| Crystal | Symmetry | Theory | Ratio of bulk to shear moduli (K/G) |
|---|---|---|---|
| V6PdN | Pm-3 | ML-r2SCAN meta-GGA | 1.93 |